Machine-learning estimates, not calculations

{"compound": "monoclinic HfO2", "space_group": "P21/c", "system": "In_Hf-Ni_i pair", "method": "ML-HSE06", "complex binding energy for total charge -1 [eV]": 0.35}
{"compound": "wurtzite AlN", "system": "first-neighbour pair formed by Li at a site normally held by Al and substitutional Sn on the Al site", "method": "ML-estimated HSE06", "remark": "shallow levels aren't counted", "ε(-1/-3) above the valence band maximum [eV]": 5.41}